Rough figures, taken from calculations and perturbed at random.

For reference, the approximate HSE06 with spin–orbit coupling hole barrier from the first layer into the second for an In0.625Ga0.375As/In0.5625Al0.4375As heterostructure (substrate: InP(001)) is about 0.39 eV.
Next is the Cl-decorated Σ3(112) GB in Ir (interstitial position 1), where approximate r2SCAN (VASP, on a learned potential's structure, coarse mesh) puts the segregation energy per defect at about -2.68 eV.
For the migration barrier (within the (0 0 1) plane) for Ge migration by the interstitial mechanism in GaN (P63mc, wurtzite, charge +2), the approximate HSE06 value is 1.5 eV.
Estimated metastable transition level above valence band (+3/+2) for the S(O)-Si(Hf) complex in monoclinic hafnium(IV) oxide (remark: a level of S_O–Si_Hf may be missing) (approximate HSE06): 0.67 eV.
The entry for the N(P)-Si(Ga) complex in cubic gallium monophosphide records the approximate r2SCAN binding energy (positive if they attract) (N_P(0) + Si_Ga(+1) → N_P–Si_Ga(+1)) as -0.12 eV.
The value we adopt for the approximate dielectric-dependent hybrid with spin–orbit coupling hole barrier from the first layer into the second of SrSnO3/BaTiO3 on BaTiO3(001) is about -1.11 eV.
In this work, the shift of the band offsets (GaP less Si) for Sn in place of Si at the interface of GaP on Si(001) (0.84×10¹⁴ per cm²) at the approximate r2SCAN level is about 0.01 eV.
The approximate r2SCAN shift of the band offsets (GaP less Si) for the oxygen interstitial defect at the interface formed by GaP on the (001) face of silicon (0.84×10¹⁴ per cm²) is about 0.0 eV.
The solute-vacancy binding energy (positive if they attract) obtained with approximate r2SCAN for vacancy-assisted diffusion of substitutional silver on aluminum sites in fcc aluminium is 0.09 eV.
Approximate r2SCAN predicts the migration barrier (within the (0 0 1) plane) for diffusion of interstitial bromine in hexagonal lanthanum sesquioxide (singly negative) to be about 1.31 eV.
Q: What is the approximate r2SCAN free energy of segregation to grain boundaries for Te solute in Cu at 800 K? A: about -0.81 eV.
Checked the approximate r2SCAN binding energy (positive if they attract) (N_O(-1) + Cu_i(-1) → N_O–Cu_i(-2)) for the N(O)-Cu(i) complex in α-quartz silicon(IV) oxide (P3_221) (remark: the host may rearrange around N_O–Cu_i(-2); the host may rearrange around Cu_i(-1)) and got 0.69 eV.
Next is Ga_Si in the film at the a-Ti0.50(Si,Ge)0.50/Si0.5Ge0.5 interface (sample 7, site 1, coordination: 1 Ge, 3 Si), where approximate r2SCAN (VASP, relaxed) puts the shift of the electron barrier at 0.48 eV.
